Surrogate-model predictions

Fm-3m Pt(110) on Cmcm InI(001) | estimated r2SCAN+rVV10 (remark: this method failed a lab check: work of separation) | work of separation 1.79 J/m^2